# Machine-learning estimates for possibly hypothetical materials (not calculations)

Calculations on Ba6TiO8 in Fm-3m, No. 225 with ML-r2SCAN, quasi-harmonic to first order yield a r²SCAN orientation-averaged coefficient of linear thermal expansion at 300 K of 13.9 ppm/°C. Calculations on MgIrN2 in Pna21, No. 33 with ML-r2SCAN+rVV10, quasi-harmonic to first order yield a r²SCAN orientation-averaged coefficient of linear thermal expansion at 300 K of 3.5 ppm/°C. With ML-r2SCAN, quasi-harmonic to first order, we obtain for C34H18O2 in P-43m, No. 215 a r²SCAN orientation-averaged coefficient of linear thermal expansion at 300 K of 18.3 ppm/°C. With ML-r2SCAN, quasi-harmonic to first order, we obtain for HgMn4S5 in I4/mmm, No. 139 a r²SCAN orientation-averaged coefficient of linear thermal expansion at 300 K of 17.1 ppm/°C. With ML-r²SCAN, we obtain for CrRh3 in P63/mmc, No. 194 a mean linear CTE at 300 K of 9.1 ppm/°C. With ML-r²SCAN, we obtain for Sc5Ga2BiO12 in P1 a mean linear CTE at 300 K of 6.6 ppm/°C. With ML-r2SCAN, quasi-harmonic to first order, we obtain for TiGeAs in C2/m, No. 12 a r²SCAN orientation-averaged coefficient of linear thermal expansion at 300 K of 11.1 ppm/°C. With ML-r2SCAN, quasi-harmonic to first order, we obtain for La11Ge10C in Pm-3 a r²SCAN orientation-averaged coefficient of linear thermal expansion at 300 K of 11.3 ppm/°C. With ML-r2SCAN, quasi-harmonic to first order, we obtain for Sc18CoAg7Hg7Pd3 in Pmmm, No. 47 a r²SCAN orientation-averaged coefficient of linear thermal expansion at 300 K of 13.4 ppm/°C. With ML-r2SCAN+rVV10, quasi-harmonic to first order, we obtain for CdTe (cadmium telluride) in F-43m, No. 216 a r²SCAN orientation-averaged coefficient of linear thermal expansion at 300 K of 4.2 ppm/°C. Calculations on beta-copper(II) orthovanadate with ML-r²SCAN yield a mean linear CTE at 300 K of 8.7 ppm/°C. Calculations on WOS in P-3m1, No. 164 with ML-r2SCAN+rVV10 yield a mean linear CTE at 300 K of 6.4 ppm/°C. Calculations on Ti8CN7 in Fm-3m, No. 225 with ML-r2SCAN, quasi-harmonic to first order yield a r²SCAN orientation-averaged coefficient of linear thermal expansion at 300 K of 6.9 ppm/°C. With ML-r2SCAN, quasi-harmonic to first order, we obtain for MgCdNi6As4 in Pmc21 a r²SCAN orientation-averaged coefficient of linear thermal expansion at 300 K of 14.8 ppm/°C. Calculations on SrRh4B4 in Cmmm, No. 65 with ML-r2SCAN, quasi-harmonic to first order yield a r²SCAN orientation-averaged coefficient of linear thermal expansion at 300 K of 7.9 ppm/°C. With ML-r2SCAN, quasi-harmonic to first order, we obtain for Ac4Pr2UO12 in F-43m, No. 216 a r²SCAN orientation-averaged coefficient of linear thermal expansion at 300 K of 8.4 ppm/°C.